Machine-learning estimates, not calculations

A vacancy on the magnesium site paired with a carbon interstitial in MgO in Fm-3m was studied in estimated HSE06, where its binding energy (positive if they attract) (v_Mg(-2) + C_i(+2) → v_Mg–C_i(0)) equals 4.4 eV.